Surrogate-model predictions

Within ML-estimated HSE06, Y at a Si site next to a V_Si vacancy in β-Si3N4 (remark: shallow levels aren't counted) is found to have a -3/-4 thermodynamic level (from VBM) of 3.68 eV.
The 1NN complex of one Ag atom in place of a host Ga atom with the Sr_Ga substitutional defect in ZB GaAs was studied in estimated HSE06 (remark: shallow levels aren't counted), where its transition level below conduction band (+1/0) equals 1.29 eV.
Within estimated HSE06, N on O's site next to N on O's site in monoclinic HfO2 is found to have an energy released by the reaction N_O(-1) + N_O(+2) → N_O–N_O(+1) of 2.34 eV.
The Bi-on-Ge substitution paired with the Ni interstitial at nearest-neighbour distance in diamond-cubic Ge was studied in surrogate HSE06, where its neutral binding energy equals -0.1 eV.